# A fitted model's guesses for known or invented materials (not calculations)

With ML-r2SCAN, we obtain for MgAu$_{11}$P$_{2}$ (P4/mmm) a bulk modulus of 128 GPa.
With ML-r²SCAN and r²SCAN+rVV10, we obtain for LaAlInBiTe$_{6}$ (P$\bar{1}$) a high-frequency relative permittivity of 10.0.
Calculations on K$_{2}$ZnSb(SH)S$_{3}$ (P$\bar{1}$) with ML-r2SCAN yield a CBM effective mass of 1.11 m₀.
Calculations on Sn2NbRh5B2 (P4/mbm) with ML-r2SCAN yield an intraband plasma frequency of 3.59 eV.